Machine-learning estimates, not calculations

According to surrogate r2SCAN+rVV10, fcc Cu(110) on monoclinic As2S3(010) (remark: this method failed a lab check: work of separation) has a work of separation W_sep of 1.15 J/m^2. According to surrogate r2SCAN+rVV10, orthorhombic Zr2Se(100) on cubic YbHg(110) has a work of separation W_sep of 1.77 J/m^2. At the surrogate r2SCAN+rVV10 level, orthorhombic PtGe(001) on bcc Cr(100) shows a work of separation W_sep of 3.14 J/m^2. According to surrogate r2SCAN+rVV10, I-4 Ni3P(110) on Pa-3 ZnSe2(110) (remark: this method failed a lab check: work of separation) has a work of separation W_sep of 1.44 J/m^2. According to surrogate r2SCAN+rVV10, tetragonal Co2B(211) on rhombohedral Bi(01-12) has a work of separation W_sep of 2.25 J/m^2. According to surrogate r2SCAN+rVV10, monoclinic Pt5Se4(001) on cubic Ge(110) (remark: this method failed a lab check: work of separation) has a work of separation W_sep of 1.23 J/m^2. At the surrogate r2SCAN+rVV10 level, P42/mnm Bi2MgO6(100) on R-3m CuAlO2(11-20) shows a work of separation W_sep of 1.68 J/m^2. At the surrogate r2SCAN+rVV10 level, L12 Ni3Si(110) on cubic V3Ge(110) shows a work of separation W_sep of 6.3 J/m^2. According to surrogate r2SCAN+rVV10, cubic ZrC(100) on monoclinic NbSe3(001) has a work of separation W_sep of 0.81 J/m^2. According to surrogate r2SCAN+rVV10, hexagonal Mo2GaC(0001) on cubic LaB6(111) has a work of separation W_sep of 4.22 J/m^2. According to surrogate r2SCAN+rVV10, CrB-type TaB(010) on cubic KTaO3(110) (remark: this method failed a lab check: work of separation) has a work of separation W_sep of 2.47 J/m^2. At the surrogate r2SCAN+rVV10 level, pyrite-type PdSb2(110) on C15 LuIr2(110) shows a work of separation W_sep of 3.14 J/m^2.